Surrogate-model predictions for materials that may not exist:

* MgIr₂ deposited on Ge(110): ML-r2SCAN with HSE06 band edges (remark: this method failed a lab check) electron barrier 0.56 eV
* ScPt deposited on Ga₂AsP(110): ML-r2SCAN with HSE06 band edges (remark: this method failed a lab check) electron barrier 0.91 eV
* YGe on 6H-SiC(0001): ML-r2SCAN with HSE06 band edges (remark: this method failed a lab check) electron barrier 0.92 eV
* BePd deposited on InAlAs₂(001): ML-r2SCAN with HSE06 band edges (remark: this method failed a lab check) electron barrier 0.61 eV
* TiAl3 on GaN(0001): ML-r2SCAN with HSE06 band edges (remark: this method failed a lab check) electron barrier 0.34 eV
* IrSi deposited on GaN(0001): ML-r2SCAN with HSE06 band edges (remark: this method failed a lab check) electron barrier 1.00 eV
* Hf₂Cu deposited on Ge(110): ML-r2SCAN with HSE06 band edges (remark: this method failed a lab check) electron barrier 0.49 eV
* Nb₃Os deposited on ZnO(0001): ML-r2SCAN with HSE06 band edges (remark: this method failed a lab check) electron barrier -0.64 eV
* Mo₈P₅ deposited on AlN(0001̄): ML-r2SCAN with HSE06 band edges (remark: this method failed a lab check) electron barrier 2.39 eV
* ZrCu₅ deposited on AlGaN₂(0001): ML-r2SCAN with HSE06 band edges (remark: this method failed a lab check) electron barrier 1.52 eV
* RhPb deposited on F-terminated diamond(110): ML-r2SCAN with HSE06 band edges (remark: this method failed a lab check) electron barrier 0.72 eV
* VIr deposited on ZnO(101̄0): ML-r2SCAN with HSE06 band edges (remark: this method failed a lab check) electron barrier -0.11 eV
* YGa deposited on In₂AsP(110): ML-r2SCAN with HSE06 band edges (remark: this method failed a lab check) electron barrier -0.24 eV
* TaRu on ZnO(10-10): ML-r2SCAN with HSE06 band edges (remark: this method failed a lab check) electron barrier -0.16 eV
* W₅Si₃ deposited on ZnO(101̄0): ML-r2SCAN with HSE06 band edges (remark: this method failed a lab check) electron barrier -0.11 eV
* YIn₃ deposited on α-Ga₂O₃(0001): ML-r2SCAN with HSE06 band edges (remark: this method failed a lab check) electron barrier 0.28 eV
* LaSi deposited on AlN(101̄0): ML-r2SCAN with HSE06 band edges (remark: this method failed a lab check) electron barrier 2.43 eV
* PtGe deposited on AlN(0001): ML-r2SCAN with HSE06 band edges (remark: this method failed a lab check) electron barrier 3.02 eV
* TaSn₂ deposited on AlGaSb₂(001): ML-r2SCAN with HSE06 band edges (remark: this method failed a lab check) electron barrier 0.57 eV
* ZrRuSi deposited on AlN(101̄0): ML-r2SCAN with HSE06 band edges (remark: this method failed a lab check) electron barrier 2.67 eV
* In deposited on H-terminated diamond(100): ML-r2SCAN with HSE06 band edges (remark: this method failed a lab check) electron barrier 4.91 eV
* PdSn₄ deposited on 4H-SiC(0001): ML-r2SCAN with HSE06 band edges (remark: this method failed a lab check) electron barrier 1.44 eV
* NbPtSi deposited on c-BN(001): ML-r2SCAN with HSE06 band edges (remark: this method failed a lab check) electron barrier 3.22 eV
* FeB₄ deposited on GaAs(110): ML-r2SCAN with HSE06 band edges (remark: this method failed a lab check) electron barrier 0.48 eV
* Ta₅As₄ deposited on AlGaN₂(101̄0): ML-r2SCAN with HSE06 band edges (remark: this method failed a lab check) electron barrier 1.70 eV
* Pt₂Te₃ deposited on AlN(0001̄): ML-r2SCAN with HSE06 band edges (remark: this method failed a lab check) electron barrier 3.75 eV
* ZrRuSi deposited on AlN(0001̄): ML-r2SCAN with HSE06 band edges (remark: this method failed a lab check) electron barrier 2.37 eV
* TaGe₂ deposited on 6H-SiC(0001): ML-r2SCAN with HSE06 band edges (remark: this method failed a lab check) electron barrier 1.12 eV
* YAu deposited on ZnO(0001): ML-r2SCAN with HSE06 band edges (remark: this method failed a lab check) electron barrier -0.50 eV
* TiCu on AlGaN2(10-10): ML-r2SCAN with HSE06 band edges (remark: this method failed a lab check) electron barrier 1.31 eV
* CaSi2 on AlAs(001): ML-r2SCAN with HSE06 band edges (remark: this method failed a lab check) electron barrier 0.66 eV
* Ni₅Ga₃ deposited on Si(100), with interfacial Sn: ML-r2SCAN with HSE06 band edges (remark: this method failed a lab check) electron barrier 0.50 eV